# Approximate values from a learned model (not first-principles results)

- MnScPb [P6<sub>3</sub>/mmc]: ML-r2SCAN K<sub>0</sub> 69 GPa
- ScP<sub>2</sub> [P6/mmm]: ML-r2SCAN K<sub>0</sub> 99 GPa
- CsPH [P1]: ML-r2SCAN+rVV10 K<sub>0</sub> 11.3 GPa
- ThPtZn [Pnma]: ML-r2SCAN K<sub>0</sub> 120 GPa
- Ba<sub>4</sub>Mn<sub>3</sub>Ir [Imm2]: ML-r2SCAN K<sub>0</sub> 19.1 GPa
- Mg6ZnGa [I4/mmm]: ML-r2SCAN K<sub>0</sub> 46.2 GPa
- NaGaSe2 [I-42d]: ML-r2SCAN K<sub>0</sub> 32.2 GPa
- As<sub>10</sub>Te<sub>3</sub> [R-3m]: ML-r2SCAN+rVV10 K<sub>0</sub> 40.6 GPa